Values estimated by a neural network for possibly hypothetical materials.

Ca2Pb3O8 (R-3m); ML-r2SCAN+U, with HSE06's ε∞; static dielectric constant κ: 12
Li2Gd4Si3Mo3S16 (P1); ML-r2SCAN and r2SCAN+rVV10; static dielectric constant κ: 14
InOF (P2_1/c); ML-DFT-r2SCAN; static dielectric constant κ: 10
KFe(SeO4)2 (P4mm); ML-r2SCAN+U and HSE06; static dielectric constant κ: 8
PaSbF10 (P-1); ML-r2SCAN and r2SCAN+rVV10; static dielectric constant κ: 5.8
RbTiIO6 (P312); ML-r2SCANh; static dielectric constant κ: 9
NiP3O9 (Pbcm); ML-DFT-HSE06; static dielectric constant κ: 6.0
KZr4Te2PN6 (P1); ML-DFT-r2SCAN; static dielectric constant κ: 17
Ag2CdGeSe4 (I-42m); ML-r2SCAN and r2SCAN+rVV10; static dielectric constant κ: 12
Cd4Be3Si3O12Te (P-43n); ML-DFT-r2SCAN; static dielectric constant κ: 8
Bi2ZnRuO6 (P21/c); ML-r2SCAN and HSE06; static dielectric constant κ: 44
AgZn2GaS4 (I-4); ML-r2SCAN and r2SCAN+rVV10; static dielectric constant κ: 9
Ruddlesden–Popper SrDy2Al2O7; ML-DFT-r2SCAN; static dielectric constant κ: 22
AlGeSe3 (P-31m); ML-DFT-r2SCAN; static dielectric constant κ: 11
Ga2Rh8SeO21 (Imm2); ML-B3LYP; static dielectric constant κ: 16
SrCu2Se2 (Pnma); ML-DFT-r2SCAN; static dielectric constant κ: 16
CrSb2O6(SO4)2 (R-3); ML-DFT-r2SCAN; static dielectric constant κ: 11
ZnAl2VO6 (C2/c); ML-r2SCAN+U and HSE06; static dielectric constant κ: 12
BaThN2 (R-3m); ML-r2SCANh; static dielectric constant κ: 80
Cr2CuTiO6 (P21/c); ML-r2SCAN+U and HSE06; static dielectric constant κ: 21
Ba5Al2Ga3F25 (P2/c); ML-r2SCAN and r2SCAN+rVV10; static dielectric constant κ: 9
K2MnSiS4 (I-42m); ML-r2SCAN and HSE06; static dielectric constant κ: 7
Ca4P6N12S (I-43m); ML-DFT-r2SCAN; static dielectric constant κ: 11
MgZn6Se2S5 (I-42m); ML-DFT-r2SCAN; static dielectric constant κ: 8